Rough figures, taken from calculations and perturbed at random

Q: What does approximate HSE06 give for the ($\mathrm{Sn_{Hf}}$–$\mathrm{W_{Hf}}$) defect complex in monoclinic HfO$_2$ (P2$_1$/c, No. 14)?
A: The binding energy (positive if they attract) (Fermi level at mid-gap) is 0.48 eV.